At the ML-r2SCAN level, a dilute S dopant in bcc strontium shows a heat of solution from its element of -2.69 eV. At the ML-r2SCAN level, crystalline NbAlN2 on amorphous ZrO2 (remark: a learned potential made the glass) shows a unrelaxed work of separation of 3.12 J/m². At the ML-r2SCAN level, Fr$_3$RbPtS$_4$ (No. 193) shows a hole mass of 3.7 m_e. According to ML-r2SCAN, a (100) slab of PbV$_2$O$_7$ (No. 205) has an ionization potential of 8.68 eV. At the ML-r2SCAN level, Ra2Li2NbB2RhO10 (P42/m) shows a shear modulus of 56 GPa. According to an ML model of the study of adsorption in HSE06+D4 (starting from r²SCAN+rVV10's structures), the (100) surface of Ni3Cd2Sn (Fmm2) has an adsorption energy of S by HSE06+D4 of -1.73 eV. According to ML-r2SCAN, the (100) surface of AuBiAs (P213) has an adsorption energy of H by r2SCAN of 0.00 eV. At the ML-HSE06 level, a thallium antisite on the lithium site ($\mathrm{Tl_{Li}}$) in Li$_2$Tl$_2$PuS$_4$ (No. 12) (remark: further charges may be stable) shows a transition level above valence band (0/-1) of 1.45 eV. According to ML-HSE06 + SOC, the Al$_{0.9375}$Ga$_{0.0625}$As$_{0.5}$P$_{0.5}$–Al$_{0.5}$In$_{0.5}$P heterointerface, strained to Al$_{0.625}$Ga$_{0.375}$P (001) (remark: this method failed a lab check) has an electron barrier from the first layer into the second of 0.07 eV. At the ML-r²SCAN+rVV10 level, a (001) slab of TiVS$_6$ (No. 6) shows a surface energy of 0.21 J/m². According to ML-r²SCAN+U, CdNiFe$_4$O$_8$ (No. 160) has a mean electron effective mass of 2.58 electron masses. At the ML-r2SCAN level, Zr$_4$SbGeC$_2$ (No. 187) shows a shear modulus of 77 GPa. At the ML-r2SCAN level, a neutral vacant arsenic site ($\mathrm{Va_{As}}$) in RbZr$_2$As$_3$ (No. 164) (As-rich) shows a formation energy of 2.82 eV. At the ML-HSE06 + SOC level, the Cd$_{0.875}$Zn$_{0.125}$Se–In$_{0.875}$Ga$_{0.125}$As$_{0.5}$P$_{0.5}$ heterointerface, strained to InAs (001) (remark: this method failed a lab check) shows an electron barrier from the first layer into the second of -0.11 eV. According to ML-r2SCAN, a (110) slab of Rh$_2$CrAl (No. 225) has a work function of 4.71 eV. According to ML-r²SCAN+rVV10 with HSE06 band edges, hexagonal V$_2$AlC(10$\bar{1}$0)/α-CaF$_2$(111) (remark: this method failed a lab check) has an electron barrier of 2.71 eV. According to ML-r²SCAN+rVV10, K(110) on Ta-ended TaN(0001) (ε-TaN structure) (remark: this method failed a lab check) has a work of separation of 1.33 J/m². According to ML-r²SCAN+rVV10 with HSE06 band edges, cubic Pd$_3$Sn(111)/t-ZrO$_2$(001), lattice match 2 (remark: this method failed a lab check) has an electron barrier of 1.48 eV. At the ML-r2SCAN level, RhB$_4$ (No. 156) shows a plasma frequency of 3.41 eV. At the ML-r2SCAN level, La2Pd (I4/mcm) shows a plasma energy in r2SCAN of 3.19 eV. According to ML-r2SCAN, Ca2La2ZnGaGe6 (R3m) has a plasma frequency of 3.22 eV. At the ML-r²SCAN+rVV10 level, cubic Ir(111) deposited on hexagonal AlN(10$\bar{1}$0) (remark: this method failed a lab check) shows a work of separation of 2.72 J/m². According to ML-r2SCAN, a neutral vacant titanium site ($\mathrm{Va_{Ti}}$) in TiTa$_2$CN$_2$ (No. 166) (Ti-rich) has a formation energy of 2.56 eV. According to ML-r²SCAN with HSE06 band edges, Rh$_2$P/SiGe(110) (remark: this method failed a lab check) has an electron barrier of 0.66 eV.